Wherever a method is named below, the value is a machine-learned estimate of what it would give, not a calculation or measurement. Some random noise has been added.

Modelling a S_O-S_O pair in monoclinic HZO (No. 7, chemically ordered alloy) with ML-HSE, one finds that the complex binding energy (positive means attraction) for neutral pair from neutral constituents is about -0.53 eV.
For a system consisting of a tungsten–sulfur defect pair (W_i–S_i) in cuprite copper(I) oxide, the ML-HSE E_b for neutral pair from neutral constituents (positive means attraction) is about 2.6 eV.
Going by ML-HSE, the binding energy for neutral pair from neutral constituents (positive means attraction) for Al on B's site next to interstitial C in BN (F-43m) should be 0.05 eV.
The ML-HSE binding energy (positive if they attract) (between neutral defects) for a Na interstitial defect complexed with a C substitutional on Sb in zincblende GaSb (F$\bar{4}$3m) is about 0.7 eV.
The ML-HSE result for the Eb for neutral pair from neutral constituents (positive if bound) of a pair made of C on the As site and Mo in an interstitial position in CuAu-I ordered In₀.₅Ga₀.₅As (P-4m2, alloy in an ordered configuration) is 1.38 eV.
Entry for a Cl–Cu defect pair (Cl(O)–Cu(i)) in cubic yttrium oxide: ML-HSE E_bind (neutral defects, energy cost of separating the pair) = 0.2 eV.
This section concerns a copper–vacancy defect pair (Cu_i–Va_Mg) in B1 magnesium oxide, whose binding energy (positive if they attract) (between neutral defects) in ML-HSE is 8.31 eV.
Our ML-HSE estimate of the neutral-pair binding energy for a vacancy left by a missing Se atom and a single Hf atom replacing W side by side in 1L-WSe$_{2}$ is 0.8 eV.
The ML-HSE prediction for the binding energy Eb (neutral defects, isolated defects minus complex) of the Cu(i)-W(i) complex in h-BN (P6_3/mmc) is 1.31 eV.
Question: For a Si–Sb defect pair (Si_O–Sb_O) in antiferrodistortive SrTiO3, what is the binding energy (positive if they attract) (between neutral defects) in ML-HSE? Answer: 1.3 eV.
[ML-HSE] The binding energy (positive if they attract) (between neutral defects) for a Be atom occupying a La lattice site adjacent to a La monovacancy (Be<sub>La</sub>–V<sub>La</sub>) in rhombohedral lanthanum aluminate is -0.2 eV.
Within the ML-HSE approximation, the E_bind (positive means attraction) for neutral defects for the O–Pt complex (O_{i}–Pt_{Zr}) in ZrSiO4 (No. 141) takes the value about 1.24 eV.
Going by ML-HSE, the neutral binding energy (referenced to the two isolated neutral defects, positive if pairing is favoured) for the nearest-neighbour pair of one Ru atom adsorbed on the sheet and the Si_S substitutional defect in 1L-WS$_{2}$ should be 3.2 eV.
When a vacancy of Zr next to Cl on O's site in ZrSiO4 (I41/amd) is treated with ML-HSE, the E_b (neutral defects, energy released on pairing) is 6.9 eV.
For the P_{C}-Cu_{C} associate in cubic diamond (C), the binding energy for neutral pair from neutral constituents (energy cost of separating the pair) expected from ML-HSE is about 3.51 eV.
The ML-HSE prediction for the E<sub>bind</sub> (neutral defects, isolated defects minus complex) of Al on Si's site next to Sb on O's site in HfSiO4 (I41/amd) is 2.42 eV.
According to ML-HSE, the E_bind for neutral defects (isolated defects minus complex) for a vacancy of Sc next to Au on Sc's site in cubic Sc2O3 (Ia-3) equals 1.0 eV.
